Surrogate-model predictions

Crystal  Symmetry  System  Functional  Result
rhombohedral LaAlO3  R-3c  first-neighbour pair formed by one O atom in place of a host La atom and a single Ba atom replacing La  ML-predicted HSE06  binding energy (positive if they attract) (Fermi level at mid-gap) 0.41 eV
wurtzite ZnO  -  Sn on the Zn sublattice paired with substitutional Be on the Zn site at nearest-neighbour distance  surrogate HSE06  pair binding energy (Be_Zn(0) + Sn_Zn(+1) → Be_Zn–Sn_Zn(+1)) 0.18 eV
anatase TiO2  -  As on O's site next to interstitial F  surrogate HSE06  fixed-charge binding energy for As_O(-1) + F_i(-1) → As_O–F_i(-2) 0.2 eV
bixbyite In2O3  Ia-3  Al on In's site next to Mo on In's site  ML-predicted HSE06  pair binding energy for a Fermi level at the host's own trapped hole's level -0.1 eV
wurtzite AlN  -  nearest-neighbour configuration of one Si atom in place of a host Al atom and an extra Be atom between lattice sites  ML-predicted HSE06  reaction energy gain for Si_Al(-1) + Be_i(0) → Si_Al–Be_i(-1) 1.35 eV
cubic Sc2O3  -  nearest-neighbour pair of substitutional Ag on the Sc site and the Sc interstitial  surrogate HSE06  binding energy with pair and constituents neutral 8.62 eV
BN  F-43m  vacant N site and a single La atom replacing B side by side  surrogate HSE06  binding energy (attraction positive) for La_B(0) + v_N(-1) → La_B–v_N(-1) 4.66 eV
θ-Al2O3  C2/m  complex of the Be_Al substitutional defect and N at a site normally held by O at nearest-neighbour separation  ML-HSE06  association energy for Be_Al(-1) + N_O(-1) → Be_Al–N_O(-2) -0.96 eV
litharge-type SnO  -  gallium at a tin site paired with substitutional germanium on the tin sublattice  ML-HSE06  energy gain upon Ga_Sn(0) + Ge_Sn(0) → Ga_Sn–Ge_Sn(0) 0.02 eV
monoclinic ZrO2  -  single O atom replacing Zr as a nearest neighbour of one Mn atom in place of a host Zr atom  estimated HSE06  binding energy with the Fermi level at mid-gap 0.52 eV
alpha-quartz SiO2  P3221  Fe at an interstitial site and a single Mg atom replacing Si on neighbouring sites  surrogate HSE06  energy lowering upon pairing, Mg_Si(-2) + Fe_i(+1) → Mg_Si–Fe_i(-1) 3.06 eV
cuprite Cu2O  -  complex of a P_Cu substitution and phosphorus substituting for oxygen  ML-predicted HSE06  binding energy of the neutral pair 1.92 eV
diamond cubic Si  Fd-3m  Al_Si substitution paired with Zn replacing a Si atom  surrogate HSE06  neutral complex dissociation energy 1.17 eV
4H-SiC  -  Hf_C substitution next to Mg in place of one C atom  ML-predicted HSE06  binding energy for E_F pinned at the conduction band's bottom 0.46 eV
β-Ga2O3  C2/m  complex formed by vanadium in an interstitial position and Ga-site Ag  ML-estimated HSE06  binding energy (positive if they attract) (Ag_Ga(-1) + vanadium_i(+3) → Ag_Ga–vanadium_i(+2)) 2.09 eV
diamond  -  1NN complex of substitutional As on the C site with a single K interstitial  estimated HSE06  binding energy in the neutral charge state 1.38 eV
2H-MoS2  P63/mmc  interstitial F next to interstitial N  estimated HSE06  association energy for F_i(-1) + N_i(-1) → F_i–N_i(-2) 0.03 eV
cubic AlAs  -  C on As's site next to Cl on As's site  ML-estimated HSE06  binding energy associated with C_As(-1) + Cl_As(+2) → C_As–Cl_As(+1) 0.74 eV
zinc-blende GaAs  F-43m  oxygen atom occupying an arsenic site next to interstitial lithium  surrogate HSE06  E_B (neutral) 1.33 eV
zinc-blende ZnSe  -  silicon substituting for zinc next to interstitial lithium  ML-predicted HSE06  binding energy (positive if they attract) (Si_Zn(0) + Li_i(+1) → Si_Zn–Li_i(+1)) 0.36 eV
CaF2  Fm-3m  vacant Ca site directly beside As at a site normally held by Ca  ML-estimated HSE06  binding energy of the neutral pair 6.3 eV
zinc-blende GaP  F-43m  Cu interstitial beside Si substituting for P  estimated HSE06  binding energy of the pair in charge state 0 0.66 eV
rutile GeO2  P42/mnm  Cu-on-Ge substitution next to the Ca-on-Ge substitution  ML-predicted HSE06  complex binding energy, Ca_Ge(+1) + Cu_Ge(0) → Ca_Ge–Cu_Ge(+1) 1.43 eV
tetragonal SrTiO3  -  one Zr atom in place of a host Sr atom adjacent to a single W atom replacing Sr  estimated HSE06  binding energy (positive if they attract) (W_Sr(0) + Zr_Sr(+1) → W_Sr–Zr_Sr(+1)) 0.33 eV
monoclinic HfO2  -  single Be interstitial immediately neighbouring a single Lu atom replacing Hf  estimated HSE06  binding energy for Lu_Hf(-1) + Be_i(0) → Lu_Hf–Be_i(-1) 0.15 eV
wurtzite GaN  P63mc  C-on-N substitution with an interstitial Mn atom as its nearest neighbour  estimated HSE06  binding energy (positive if they attract) (Fermi level at the conduction band's bottom) 0.32 eV
beta-Si3N4  P63/m  single C interstitial paired with the O-on-N substitution at nearest-neighbour distance  surrogate HSE06  binding energy associated with O_N(-1) + C_i(-2) → O_N–C_i(-3) 0.59 eV
In0.5Ga0.5As, with In and Ga in alternate (001) planes (the real alloy is mostly random)  -  Al_Ga substitution next to Na replacing a Ga atom  surrogate HSE06  pair binding energy at total charge 0 0.06 eV
Si2N2O  Cmc21  1NN complex of the As_O substitutional defect with Y occupying one Si site  ML-predicted HSE06  binding energy (attraction positive) for As_O(+2) + Y_Si(+1) + h⁺ → As_O–Y_Si(+4) 3.69 eV
bixbyite Y2O3  -  Be on Y's site next to Mo on Y's site  ML-estimated HSE06  association energy for Be_Y(-1) + Mo_Y(+1) → Be_Y–Mo_Y(0) 0.73 eV
zinc-blende GaSb  F-43m  C_Sb-Li_i pair  surrogate HSE06  complex binding energy, C_Sb(-1) + Li_i(+1) → C_Sb–Li_i(0) 0.21 eV
A-La2O3  -  La vacancy adjacent to Cl on the O sublattice  estimated HSE06  binding energy, neutral complex from neutral partners 5.76 eV